Estimated by a model fitted to DFT

crystal; method; remark; work of separation [J/m2]
film of HoTl(100) on WO3(001); ML-r2SCAN+rVV10; this method failed a lab check: work of separation; 3.87
film of NiSb(0001) on Ge(111); ML-r2SCAN+rVV10; this method failed a lab check: work of separation; 2.97
film of K(111) on Dy(0001); ML-r2SCAN+rVV10; -; 0.64
film of TaB(001) on TiB(001); ML-r2SCAN+rVV10; -; 4.54
film of Nb2O5(100) on KBiS2(10-14); ML-r2SCAN+rVV10; -; 0.48
film of LaSn3(110) on Zr3Te(110); ML-r2SCAN+rVV10; -; 2.96
ZrO2(110) (polar orthorhombic hafnia structure) covered by Sb(0001); ML-r2SCAN+rVV10; this method failed a lab check: a work of adhesion's change between two substrates; 0.51
film of Ba3SnO(110) on NaCl(100); ML-r2SCAN+rVV10; this method failed a lab check: work of separation; 0.29
film of Ag2GeS3(100) on BaMg2Bi2(10-11); ML-r2SCAN+rVV10; -; 0.65
film of Li(111) on WSe2(0001); ML-r2SCAN+rVV10; this method failed a lab check: work of separation; 0.79
film of FeNi(001) on ZrAl3(101); ML-r2SCAN+rVV10; -; 3.42
film of Na4OI2(001) on SrTe(100); ML-r2SCAN+rVV10; -; 0.51
film of Zr3O(0001) on Ca4Sb2O(001); ML-r2SCAN+rVV10; this method failed a lab check: work of separation; 1.38
film of Mo2GaC(10-12) on Nb2AlC(10-10); ML-r2SCAN+rVV10; -; 4.01
Pnnm OsAs2(010) on P4/mbm RbAlF4(100); ML-r2SCAN+rVV10; -; 0.29
P63/mmc Ho(10-11) on P63/mcm Ti5Si3(0001); ML-r2SCAN+rVV10; -; 2.95
film of Sr2SnS4(100) on Sr2GeSe4(010); ML-r2SCAN+rVV10; -; 1.1
film of Ru(0001) on Ba2ZnAs2(010); ML-r2SCAN+rVV10; this method failed a lab check: work of separation; 1.55
film of Ti3AlC(100) on WSi2(001); ML-r2SCAN+rVV10; -; 3.65
film of SrGa4(112) on ZrRh3(100); ML-r2SCAN+rVV10; -; 3.77
film of LuMg(110) on CaNb2O6(010); ML-r2SCAN+rVV10; this method failed a lab check: work of separation; 2.2
film of SiTe2(01-11) on Sc3InN(110); ML-r2SCAN+rVV10; -; 2.15
film of Mg(0001) on InPO4(112); ML-r2SCAN+rVV10; this method failed a lab check: work of separation; 1.74
Fm-3m Au(111) on Pm-3m SrMg(111); ML-r2SCAN+rVV10; -; 2.52
P42/mnm TaO2(100) on Pnma Ir3Si4(100); ML-r2SCAN+rVV10; -; 1.62
film of ScS(100) on Cu3TaS4(100); ML-r2SCAN+rVV10; this method failed a lab check: work of separation; 1.32
film of NbSb2(20-1) on TbZn(110); ML-r2SCAN+rVV10; -; 2.2
Fm-3m Ag(111) on P-3m1 Ge2Sb2Te5(0001); ML-r2SCAN+rVV10; this method failed a lab check: work of separation; 0.81
film of cubic GeTe(110) on AgAlS2(101); ML-r2SCAN+rVV10; -; 0.66
TaN-terminated Ta2N(−12−11) (ε-Fe2N type) covered by CuPd(110); ML-r2SCAN+rVV10; this method has passed no lab check, and failed one on pairs that react; 3.91
film of TmIn3(110) on LaBi(100); ML-r2SCAN+rVV10; -; 1.18
film of YPd3(110) on FeNi3(110); ML-r2SCAN+rVV10; -; 3.41